Q: What does ML-r²SCAN+rVV10 give for hexagonal tantalum disulfide (0001) on rutile ruthenium dioxide (100)?
A: The Φ(TaS<sub>2</sub>) − Φ(RuO<sub>2</sub>) is 0.30 eV.

Task: estimate the ML-r²SCAN+rVV10 result for I4/mmm ZrH2(101) on P4/nmm TaMoN(001), fit 2.
Answer: Φ(ZrH<sub>2</sub>) − Φ(TaMoN) 1.14 eV

Q: What does ML-r²SCAN+rVV10 give for trigonal Co<sub>2</sub>AlSi<sub>2</sub>(0001) on hexagonal titanium diboride (10-12), coincidence cell 2?
A: The Φ(Co<sub>2</sub>AlSi<sub>2</sub>) − Φ(TiB<sub>2</sub>) is 1.22 eV.

Q: What does ML-r²SCAN+rVV10 give for B2 TiRe(110) on antiperovskite Ti<sub>3</sub>InN(110)?
A: The Φ(TiRe) − Φ(Ti<sub>3</sub>InN) is 1.33 eV.

Q: What does ML-r²SCAN+rVV10 give for Fm-3m Ag(111) on Pm-3m ScPt3(111)?
A: The Φ(Ag) − Φ(ScPt<sub>3</sub>) is -0.43 eV.

Q: What does ML-r²SCAN+rVV10 give for P6/mmm SrAg5(0001) on Pm-3m RuAl(110)?
A: The Φ(SrAg<sub>5</sub>) − Φ(RuAl) is -0.81 eV.

Task: estimate the ML-r²SCAN+rVV10 result for cubic zirconium dodecaboride (111) on orthorhombic Nb<sub>3</sub>B<sub>4</sub>(011).
Answer: Φ(ZrB<sub>12</sub>) − Φ(Nb<sub>3</sub>B<sub>4</sub>) 1.74 eV

Q: What does ML-r²SCAN+rVV10 give for trigonal platinum diselenide (0001) on cubic niobium monoxide (100)?
A: The Φ(PtSe<sub>2</sub>) − Φ(NbO) is 1.63 eV.

Task: estimate the ML-r²SCAN+rVV10 result for I41md NbP(001) on P4/mbm Nb3Si2(111).
Answer: Φ(NbP) − Φ(Nb<sub>3</sub>Si<sub>2</sub>) 0.03 eV

Task: estimate the ML-r²SCAN+rVV10 result for I4/mmm TiAl3(112) on P6/mmm NbAu2(10-11).
Answer: Φ(TiAl<sub>3</sub>) − Φ(NbAu<sub>2</sub>) -0.58 eV

Task: estimate the ML-r²SCAN+rVV10 result for cubic zirconium nitride (100) on cubic actinium dihydride (111).
Answer: Φ(ZrN) − Φ(AcH<sub>2</sub>) -0.25 eV

Q: What does ML-r²SCAN+rVV10 give for Pm-3m ZrRu(110) on Pnnm PtGe2(110)?
A: The Φ(ZrRu) − Φ(PtGe<sub>2</sub>) is -0.08 eV.

Task: estimate the ML-r²SCAN+rVV10 result for hexagonal tantalum diboride (10-11) on tetragonal ditungsten boride (001).
Answer: Φ(TaB<sub>2</sub>) − Φ(W<sub>2</sub>B) -0.69 eV

Task: estimate the ML-r²SCAN+rVV10 result for hexagonal Nb<sub>3</sub>Te<sub>4</sub>(10-10) on bcc tungsten(110).
Answer: Φ(Nb<sub>3</sub>Te<sub>4</sub>) − Φ(W) -1.31 eV

Q: What does ML-r²SCAN+rVV10 give for cubic titanium nitride (100) on hexagonal YCu<sub>5</sub>(0001)?
A: The Φ(TiN) − Φ(YCu<sub>5</sub>) is -1.64 eV.

Task: estimate the ML-r²SCAN+rVV10 result for rhombohedral Zr<sub>3</sub>O(0001) on fcc copper(110), coincidence cell 4.
Answer: Φ(Zr<sub>3</sub>O) − Φ(Cu) -0.18 eV

Q: What does ML-r²SCAN+rVV10 give for orthorhombic diniobium carbide (100) on cubic TiIr<sub>3</sub>(111)?
A: The Φ(Nb<sub>2</sub>C) − Φ(TiIr<sub>3</sub>) is -1.57 eV.

Q: What does ML-r²SCAN+rVV10 give for rock-salt neodymium antimonide (100) on cubic zirconium dodecaboride (100)?
A: The Φ(NdSb) − Φ(ZrB<sub>12</sub>) is -0.68 eV.

Q: What does ML-r²SCAN+rVV10 give for fcc platinum(100) on CrB-type nickel monoboride (010)?
A: The Φ(Pt) − Φ(NiB) is 0.64 eV.

Task: estimate the ML-r²SCAN+rVV10 result for hexagonal cobalt(10-11) on hexagonal Zr<sub>5</sub>Ge<sub>3</sub>(0001).
Answer: Φ(Co) − Φ(Zr<sub>5</sub>Ge<sub>3</sub>) 1.53 eV

Task: estimate the ML-r²SCAN+rVV10 result for cubic Nb<sub>3</sub>Pt(100) on orthorhombic Nb<sub>2</sub>B<sub>3</sub>(010).
Answer: Φ(Nb<sub>3</sub>Pt) − Φ(Nb<sub>2</sub>B<sub>3</sub>) 0.09 eV

Task: estimate the ML-r²SCAN+rVV10 result for P63/mmc Cr2AlC(0001) on Fm-3m ZrB12(111).
Answer: Φ(Cr<sub>2</sub>AlC) − Φ(ZrB<sub>12</sub>) -1.30 eV

Q: What does ML-r²SCAN+rVV10 give for orthorhombic platinum silicide (100) on cubic iron(111)?
A: The Φ(PtSi) − Φ(Fe) is 1.26 eV.

Q: What does ML-r²SCAN+rVV10 give for orthorhombic Ti<sub>3</sub>B<sub>4</sub>(001) on rock-salt indium monotelluride (110)?
A: The Φ(Ti<sub>3</sub>B<sub>4</sub>) − Φ(InTe) is -0.67 eV.

Q: What does ML-r²SCAN+rVV10 give for cubic calcium(111) on cubic ZrRu(110)?
A: The Φ(Ca) − Φ(ZrRu) is -1.17 eV.

Task: estimate the ML-r²SCAN+rVV10 result for Pm-3n Mo3Ga(110) on Pm-3m Pd3Sn(100).
Answer: Φ(Mo<sub>3</sub>Ga) − Φ(Pd<sub>3</sub>Sn) -0.96 eV

Q: What does ML-r²SCAN+rVV10 give for hexagonal zirconium(0001) on fcc silver(111)?
A: The Φ(Zr) − Φ(Ag) is -0.13 eV.

Task: estimate the ML-r²SCAN+rVV10 result for cubic lanthanum tristannide (110) on bcc tantalum(110).
Answer: Φ(LaSn<sub>3</sub>) − Φ(Ta) -0.86 eV

Task: estimate the ML-r²SCAN+rVV10 result for C2/m TiO(20-1) on P-62m Pd2Si(10-10).
Answer: Φ(TiO) − Φ(Pd<sub>2</sub>Si) -1.95 eV

Q: What does ML-r²SCAN+rVV10 give for fcc rhodium(100) on orthorhombic hafnium monosilicide (210), coincidence cell 4?
A: The Φ(Rh) − Φ(HfSi) is 0.93 eV.

Q: What does ML-r²SCAN+rVV10 give for tetragonal TiGa<sub>3</sub>(001) on orthorhombic vanadium monoboride (111)?
A: The Φ(TiGa<sub>3</sub>) − Φ(VB) is -0.34 eV.

Task: estimate the ML-r²SCAN+rVV10 result for Fd-3m ZrMo2(100) on P213 RhSi(100).
Answer: Φ(ZrMo<sub>2</sub>) − Φ(RhSi) -0.91 eV